Estimated by a model fitted to DFT

Compound, Theory, Remark, Work of separation [J/m²]
TmIn₃(110) deposited on copper(110), ML-r2SCAN+rVV10, -, 2.58
P6/mmm FeSn(0001) on Fd-3m LaPt2(111), ML-r2SCAN+rVV10, -, 3.06
tantalum carbide (100) deposited on Zr₅Te₆(11-20), ML-r2SCAN+rVV10, -, 1.7
copper(II) sulfide (0001) deposited on silicon(111), ML-r2SCAN+rVV10, this method failed a lab check: work of separation, 2.46
C2/m Gd3BiO3(100) on Pm-3m SrTiO3(100), ML-r2SCAN+rVV10, -, 1.83
rhombohedral alumina(0001) deposited on indium antimonide (111)A, ML-r2SCAN+rVV10, -, 0.88
calcium zirconate (010) deposited on cesium chloride (100), ML-r2SCAN+rVV10, -, 0.65
TaNi₂(110) deposited on Cr₅B₃(001), ML-r2SCAN+rVV10, -, 5.37
nickel carbide (11-23) deposited on aluminum nitride (10-10), ML-r2SCAN+rVV10, this method failed a lab check: work of separation, 2.63
barium(110)/ruthenium dioxide (110) (rutile structure), ML-r2SCAN+rVV10, "this method has passed no lab check, and failed one on pairs that react", 3.15
YNi₂(100) deposited on CaO₂H₂(0001), ML-r2SCAN+rVV10, this method failed a lab check: work of separation, 1.07
zirconium ditelluride (0001) deposited on magnesium germanide (111), ML-r2SCAN+rVV10, this method failed a lab check: work of separation, 0.64
Nb₃Se₄(10-10) deposited on TmAu(110), ML-r2SCAN+rVV10, -, 2
SrTl(110) deposited on RbDyO₂(10-11), ML-r2SCAN+rVV10, this method failed a lab check: work of separation, 0.97
hafnium(10-10) deposited on titanium disulfide (0001), ML-r2SCAN+rVV10, this method failed a lab check: work of separation, 2.86
Co₂MnGa(100) deposited on HoRh(110), ML-r2SCAN+rVV10, -, 3.59